Rough figures, taken from calculations and perturbed at random.

In this work, the CBM of InAs$_{0.5}$Sb$_{0.5}$ relative to In$_{0.625}$Ga$_{0.375}$Sb for In0.625Ga0.375Sb/InAs0.5Sb0.5 on In0.3125Ga0.6875Sb(001) at the approximate HSE06 + spin-orbit coupling level is about -0.41 eV.
The approximate dielectric-dependent hybrid + spin-orbit coupling value of the CBM of Ba$_{0.5}$Pb$_{0.5}$TiO$_3$ relative to KTaO$_3$ for a KTaO$_3$/Ba$_{0.5}$Pb$_{0.5}$TiO$_3$ heterostructure, pseudomorphic on SrTiO$_3$(001) (remark: this method failed a lab check: barrier for electrons) is 0.2 eV.
The predicted CBM of ZnTe relative to Hg$_{0.5}$Mg$_{0.5}$Se$_{0.75}$Te$_{0.25}$ for Hg0.5Mg0.5Se0.75Te0.25/ZnTe on GaSb(001), using approximate HSE06 + spin-orbit coupling, is about 1.39 eV.
Question: For NaSbO3/LaAl0.75Ga0.25O3 on SrTiO3(001) (remark: this method failed a lab check: barrier for electrons), what is the CBM of LaAl$_{0.75}$Ga$_{0.25}$O$_3$ relative to NaSbO$_3$ in approximate dielectric-dependent hybrid + spin-orbit coupling? Answer: about 3.25 eV.
